- ML MoSSe (S side down) contacted by Ni (100): ML-r²SCAN+rVV10 with HSE06 band edges (remark: this method failed a lab check) electron barrier height 0.68 eV
- PbGe3Se4(110) slab (#221): ML-r²SCAN+rVV10 surface formation energy 0.32 J/m2
- ScAsO3 (#160): ML-r2SCAN electron band mass 1.22 m_e
- amorphous La80Sr10S10 oxide: ML-r2SCAN (remark: a learned potential made the glass) formation energy per atom (ΔE_f) -3.32 eV per atom
- a-Ta2O5-Ga2O3-HfO2 (24.6 mol% HfO2 and 20.2 mol% Ga2O3, balance Ta2O5): ML-r²SCAN with HSE06's shift (remark: a learned potential made the glass; this method failed a lab check) estimated optical band gap E_g from the Tauc plot 4.80 eV
- CsAlO2 (#33), neutral missing oxygen atom, O-rich: ML-r2SCAN E_form 6.48 eV
- a-P30Se27W26Te17: ML-r²SCAN+rVV10 (remark: a learned potential made the glass) gravimetric density 6.56 g/cm³
- CaGe2S5 (#59): ML-r²SCAN+rVV10 electron band mass 0.66 m_e
- YPd3 on AlP(001): ML-r2SCAN interfacial energy 0.43 J/m2
- Mg5Be2CrInO10 (#2), neutral missing oxygen atom, O-rich: ML-r2SCAN E_form 5.36 eV
- a-Se49Sb35Te11Ge5: an ML model of a learned potential specific mass 5.16 g/cm³
- Y3Th4Bi3O10 (#164): ML-r²SCAN+U α_V/3 at room temperature 8.9 ×10⁻⁶ K⁻¹